Output of a DFT surrogate for known or invented materials.

1. amorphous Zr49Nb26Hf25 oxide: ML-r²SCAN with HSE06's shift (remark: a learned potential made the glass; this method failed a lab check) estimated E$_{g}$ (Tauc) 4.41 eV